Estimates, from a fitted model

Each compound, then its ML-estimated band gap energy [eV]
BaLi0.94K0.06H3, 3.79
Er21Rb6S34Br, 2.47
Y2CaO4 (Pnma, orthorhombic), 5.67
CeK0.3Tl0.7Se4, 1.30
SbSeF, 2.00
Na2GeTe3, 1.05
HgBaSiSe4, 2.71
BaCu2Ge0.46Sn0.54Se4, 1.62
BiSClO3, 3.36
EuBe2P2, 0.97
RuSi0.8Ir0.2O4, 0.90
Cs2Zn0.4Cd0.6Ge3S8, 3.17
CdS0.55Te0.45, 1.64
KCoCl3, 3.54
CaBrCl, 6.88
CuInS1.56Se0.44, 1.37
CsSrCO2.94S0.06F, 6.12
YKSiS4 (P2_1, monoclinic), 3.64
EuSeBr, 1.64
CuLa2RbS4, 2.16
In0.9Ga0.1As (F-43m, cubic), 0.49
KTi2Bi0.7Yb0.3O6, 3.08
Nb3Ca2CsS6O4, 1.97
GaCdTlTe4, 1.09
RbAl0.18W1.82O6, 3.36
PtTl2S3 (P2_1/c, monoclinic), 1.05
NdH2SeClO5, 4.86
TiIN0.9O0.1, 0.82
Sb1.84Bi0.16S3, 1.53
Li2SiSe3, 3.17
C7H6Cl3P, 3.44
Ce2S0.97Bi0.03O2, 2.28